Estimates, from a fitted model

compound | ML-estimated shear modulus [gigapascals]
Mo0.04W0.96C, 301
Zn1.2Eu1.8TaP3S, 39.0
BrCl, 4.62
Zr3Si0.22Ge0.78C2, 115
Pb4Pd, 14.8
NPtSe2, 26.4
Al2BaDy2O7, 96
Eu2MnO7Rh2, 58
Ag2Rb6Y3, 3.65
Cd3Au4F18, 12.9
Co3GeSn, 75
B2Mn2N, 140
TlAl3Sb2S2, 19.5
Ca2HfO4, 77
K2S3Ti, 13.7
Tm2SrAl2O7, 112